Neither calculated nor measured, every value below is a machine-learned model's estimate of what the named method would find. Some random noise has been added.

When a complex of phosphorus on the sulfur site and chromium in an interstitial position (P_S–Cr_i) in 2H-moly disulfide is treated with estimated HSE06, the binding energy E_b (isolated defects minus complex) for neutral pair from neutral constituents is 1.9 eV.
The estimated r²SCAN+rVV10 prediction for the relaxed work of separation of Ti (0001) on SnO2 (110) with 5.8e14 Si atoms per square centimetre trapped beneath the film (remark: this method failed a lab check: a work of adhesion's change between two substrates) is about 3.5 J/m2.
For the B_Ge substitutional defect at the Ge (001) face beneath a layer of AlLaO3 (remark: an idealized interface; a learned potential made the glass), the estimated r2SCAN segregation energy per atom (most stable interface position minus a position inside the semiconductor) is -1.9 eV.
For Y (0001) deposited over Cl at an areal density of 6.3 nm^-2 on YF3 (010) (remark: this method failed a lab check: a work of adhesion's change between two substrates), we find the estimated r²SCAN+rVV10 relaxed work of adhesion to be 0.69 J/m2.
Modelling substitutional C on the Si site at the buried interface of CaAl2-covered Si (001) (remark: an idealized interface) with estimated r2SCAN, one finds that the dopant segregation energy (best interface site relative to the semiconductor interior, negative if the interface is preferred) is about -0.41 eV.
We consider a substitutional Be atom placed at the ZrZn-on-Ge (110) interface (remark: an idealized interface), for which the estimated r2SCAN minimum segregation energy (interface minus semiconductor interior, at the most favourable site) is -1.4 eV.
